Surrogate-model predictions

* rhombohedral KPrS2(10-14) covered by MoSi2-type OsAl2(001): estimated r²SCAN+rVV10 work of separation (WoS) 0.8 J/m2
* cubic GaP(110) covered by cubic RuTe2(100): estimated r²SCAN+rVV10 work of separation (WoS) 1.08 J/m2
* tetragonal Zr3Te(110) covered by cubic YPd3(110): estimated r²SCAN+rVV10 work of separation (WoS) 4.49 J/m2
* orthorhombic ScAlN2(110) [wurtzite (10-10)] covered by full-Heusler Co2MnGe(110): estimated r²SCAN+rVV10 (remark: this method failed a lab check: work of separation) work of separation (WoS) 2.24 J/m2
* film of Pd(111) on YSi(111) (CrB structure): estimated r²SCAN+rVV10 (remark: this method has passed no lab check, and failed one on pairs that react) interfacial cleavage energy 3.7 J/m2
* cubic ZnGa2O4(111) covered by 1T-PtTe2(0001): estimated r²SCAN+rVV10 (remark: this method failed a lab check: work of separation) work of separation (WoS) 0.83 J/m2
* Pnma IrGe(001) on Fm-3m Au(100): estimated r²SCAN+rVV10 work of separation (WoS) 2.4 J/m2
* P63mc Ru7B3(0001) on Fm-3m CdF2(111): estimated r²SCAN+rVV10 (remark: this method failed a lab check: work of separation) work of separation (WoS) 1.36 J/m2
* orthorhombic OsP2(001) covered by cubic Pd3Sn(111): estimated r²SCAN+rVV10 (remark: this method failed a lab check: work of separation) work of separation (WoS) 2.78 J/m2
* Cr(110) on LaAlO3(10−14) (rhombohedral perovskite structure): estimated r²SCAN+rVV10 (remark: this method failed a lab check: a work of adhesion's change between two substrates) interfacial cleavage energy 1.93 J/m2
* film of Pt(001) on TaN(001) (rock salt structure): estimated r²SCAN+rVV10 (remark: this method has passed no lab check, and failed one on pairs that react) interfacial cleavage energy 4.51 J/m2
* cubic TaC(100) covered by orthorhombic Ti9Se2(010): estimated r²SCAN+rVV10 work of separation (WoS) 2.23 J/m2